Machine-learning estimates, not calculations

Ni3C(10-14) [R-3c] on top of KCl(100) [Fm-3m] by estimated r2SCAN+rVV10 (remark: this method failed a lab check: work of separation) -> ideal work of separation 0.75 J m⁻²
TiAl3(112) [I4/mmm] on top of Pt3Si(110) [C2/m] by estimated r2SCAN+rVV10 -> ideal work of separation 4 J m⁻²
NiSi(001) [Pnma] on top of RbNdSe2(10-11) [R-3m] by estimated r2SCAN+rVV10 (remark: this method failed a lab check: work of separation) -> ideal work of separation 0.84 J m⁻²
R-3m Pt2Te3(0001) on Cmcm CrB(010) by estimated r2SCAN+rVV10 -> ideal work of separation 2.09 J m⁻²
Co(111) [Fm-3m] on top of Sn2S3(001) [Pnma] by estimated r2SCAN+rVV10 (remark: this method failed a lab check: work of separation) -> ideal work of separation 1.67 J m⁻²
Pt6Si5(001) [P2_1/m] on top of YPO4(100) [I4_1/amd] by estimated r2SCAN+rVV10 (remark: this method failed a lab check: work of separation) -> ideal work of separation 0.99 J m⁻²
Fd-3m Si(110) on Pa-3 MgSe2(110) by estimated r2SCAN+rVV10 -> ideal work of separation 1.68 J m⁻²
Pm-3n Mo3Ge(110) on P63/mmc Cr2AlC(10-10) by estimated r2SCAN+rVV10 -> ideal work of separation 3.45 J m⁻²
Cs2Se3(110) [Cmc2_1] on top of GdTaO4(010) [P2/c] by estimated r2SCAN+rVV10 -> ideal work of separation 0.45 J m⁻²
SrCaGe(101) [Pnma] on top of AgGaS2(110) [I-42d] by estimated r2SCAN+rVV10 -> ideal work of separation 1.47 J m⁻²
Cu2GeTe3(010) [Imm2] on top of PdCoO2(0001) [R-3m] by estimated r2SCAN+rVV10 -> ideal work of separation 2.51 J m⁻²
F-43m SiGe(110) on Pm-3m Ca3SnO(110) by estimated r2SCAN+rVV10 -> ideal work of separation 1.59 J m⁻²
Ce(001) on SiO2(101) (α-cristobalite structure) by estimated r2SCAN+rVV10 (remark: this method failed a lab check: a work of adhesion's change between two substrates) -> ideal work of separation 0.4 J m⁻²
Ir3Si4(100) [Pnma] on top of Mo2C(101) [Pbcn] by estimated r2SCAN+rVV10 -> ideal work of separation 4.53 J m⁻²
Pm-3m NbO(100) on P4/mmm TaRu(111) by estimated r2SCAN+rVV10 -> ideal work of separation 4.22 J m⁻²
BeTe(110) [F-43m] on top of Cu2GeSe3(010) [Cc] by estimated r2SCAN+rVV10 -> ideal work of separation 1.2 J m⁻²
Pt(111)/ThO2(110) interface by estimated r2SCAN+rVV10 (remark: this method failed a lab check: a work of adhesion's change between two substrates) -> ideal work of separation 1.33 J m⁻²
Pt2Si(101) [I4/mmm] on top of V2O5(001) [P2_1/m] by estimated r2SCAN+rVV10 (remark: this method failed a lab check: work of separation) -> ideal work of separation 0.78 J m⁻²
Cu3Au(111) on B-ended MoB2(0001) (rhombohedral MoB2 structure) by estimated r2SCAN+rVV10 (remark: this method has passed no lab check, and failed one on pairs that react) -> ideal work of separation 2.92 J m⁻²
Pn-3m SiC2N4(110) on Fm-3m Rb2PtCl6(110) by estimated r2SCAN+rVV10 -> ideal work of separation 0.53 J m⁻²
Ba2NF(0001) [R-3m] on top of CuGaSe2(110) [I-42d] by estimated r2SCAN+rVV10 -> ideal work of separation 0.59 J m⁻²
Ag2GeO3(001) [P2_12_12_1] on top of Y2Ti2O7(100) [Fd-3m] by estimated r2SCAN+rVV10 -> ideal work of separation 1.42 J m⁻²
RhTe(10-10) [P6_3/mmc] on top of NaI(110) [Fm-3m] by estimated r2SCAN+rVV10 (remark: this method failed a lab check: work of separation) -> ideal work of separation 0.22 J m⁻²
Fm-3m DyH2(111) on Fm-3m Be2C(111) by estimated r2SCAN+rVV10 (remark: this method failed a lab check: work of separation) -> ideal work of separation 1.06 J m⁻²